Crystal, Space group, Case, Theory, Electron work function [eV]
Sr₃CaNi₂ (110), C2/m, -, ML-RPBE, 2.5
TaZn₂Pd (112), P4₂/mmc, -, ML-r2SCAN meta-GGA, 4.4
LiMnZn₂ (111), Fm3̄m, -, ML-r2SCAN meta-GGA, 3.3
Y₄ThZr₇Mo₈ (116), I4/mmm, -, ML-r2SCAN meta-GGA, 3.4
InPt₃B₄ (001), P2₁/m, -, ML-r2SCAN meta-GGA, 4.4
TaCa₂ (118), I4₁/amd, -, ML-r2SCAN meta-GGA, 2.8
Hf3TiN4, P-3m1, (10-10) surface, ML-r2SCAN meta-GGA, 3.2
Sc2ZrOs5, R-3m, (0001) surface, ML-r2SCAN meta-GGA, 3.1